Estimates for ideal, clean interfaces

At the ML-predicted r2SCAN+rVV10 level, an aluminum(111)/Y3TaO7(110) stack (remark: this method failed a lab check: work of separation) shows a work of separation of 1.3 J/m². According to ML-predicted r2SCAN+rVV10, a Ru7B3(11-20)/Ti2AlC(0001) stack has a work of separation of 5.4 J/m². According to ML-predicted r2SCAN+rVV10, a TiIr3(111)/barium oxide (100) stack (remark: this method failed a lab check: work of separation) has a work of separation of 1.2 J/m². At the ML-predicted r2SCAN+rVV10 level, Im-3m Fe(111) on P6/mmm YSi2(11-20) shows a work of separation of 3.7 J/m². According to ML-predicted r2SCAN+rVV10, ruthenium aluminide (110) on Ta-ended ditantalum boride (001) (remark: this method has passed no lab check, and failed one on pairs that react) has a work of separation of 5 J/m². At the ML-predicted r2SCAN+rVV10 level, an iron platinum (101)/triiron silicide (100) stack shows a work of separation of 4.4 J/m². According to ML-predicted r2SCAN+rVV10, an Ir3Si(110)/K2PtS2(011) stack (remark: this method failed a lab check: work of separation) has a work of separation of 1.5 J/m². According to ML-predicted r2SCAN+rVV10, P4/mbm YB4(100) on Cmcm YGe3(001) has a work of separation of 2.4 J/m².